Estimates for ideal, clean interfaces

Within ML-r2SCAN+rVV10, Fm-3m ZrO2(110) on R3m RbIO3(11-20) is found to have a work of separation W_sep of 1.27 J m⁻².
Within ML-r2SCAN+rVV10, InTaO4(010) (P2/c) deposited on Bi2Se3(0001) (R-3m) is found to have a work of separation W_sep of 0.34 J m⁻².
Pmmn Cu3Al(001) on I4/mcm Co2B(101) was studied in ML-r2SCAN+rVV10, where its work of separation W_sep equals 3.39 J m⁻².
CuPd(110) on W5Si3(101) (W5Si3 structure) was studied in ML-r2SCAN+rVV10 (remark: this method has passed no lab check, and failed one on pairs that react), where its work of separation W_sep equals 3.89 J m⁻².
Within ML-r2SCAN+rVV10, Pb(001) on LaAlO3(10−10) (remark: this method failed a lab check: a work of adhesion's change between two substrates) is found to have a work of separation W_sep of 0.49 J m⁻².
Within ML-r2SCAN+rVV10, AlAs(111)B (F-43m) deposited on RbHoS2(0001) (R-3m) is found to have a work of separation W_sep of 0.52 J m⁻².
YCuS2(100) (Pnma) deposited on TlAsS2(001) (P21/c) was studied in ML-r2SCAN+rVV10, where its work of separation W_sep equals 0.44 J m⁻².
AlTi4N3(0001) (P63/mmc) deposited on TiIr3(110) (Pm-3m) was studied in ML-r2SCAN+rVV10, where its work of separation W_sep equals 5.89 J m⁻².